Predictions of a model fitted to DFT for possibly hypothetical materials (not first-principles results):

Compound & Symmetry & Method & G-modulus [GPa] \\
\hline
WO$_{3}$N$_{2}$H$_{4}$ & P3$_{2}$21, No. 154 & ML-r²SCAN+U+rVV10 & 21.3 \\
Hf$_{9}$Ni$_{8}$Sb$_{12}$Pt$_{4}$ & P$\bar{1}$, No. 2 & ML-r²SCAN & 59 \\
CrNbRu$_{2}$ & Fm$\bar{3}$m, No. 225 & ML-r²SCAN & 92 \\
MgB2VO6 & P1 & ML-r²SCAN+U & 91 \\
Sr$_{2}$IrInN & P4/mmm, No. 123 & ML-r²SCAN & 34.9 \\
thortveitite-type Cd$_{2}$V$_{2}$O$_{7}$ & - & ML-r²SCAN & 30.4 \\
MnPd6Cu5 & Cmmm & ML-r²SCAN & 55 \\
Ga$_{32}$As$_{8}$P$_{23}$N & P$\bar{4}$2m, No. 111 & ML-r²SCAN & 56 \\
Mg$_{5}$InBi$_{4}$ & P$\bar{3}$m1, No. 164 & ML-r²SCAN+rVV10 & 14.2 \\
AgCuPt2 & P-3 & ML-r²SCAN & 58 \\
TiGe$_{6}$NbGaF$_{24}$ & P1, No. 1 & ML-r²SCAN+U+rVV10 & 10.2 \\
Sr$_{2}$ZnSi & P2$_{1}$/m, No. 11 & ML-r²SCAN & 24.4 \\
Pr$_{4}$Mn$_{12}$O$_{19}$ & I4/mmm, No. 139 & ML-r²SCAN & 61 \\
Y$_{4}$Zn$_{7}$SnGe$_{2}$Pd$_{6}$ & I4mm, No. 107 & ML-r²SCAN & 32.2 \\
Sr$_{4}$Pd$_{12}$Zn & Im$\bar{3}$m, No. 229 & ML-r²SCAN & 29.3 \\
Hf$_{3}$Ga$_{2}$Co$_{6}$Pt & P3m1, No. 156 & ML-r²SCAN & 75 \\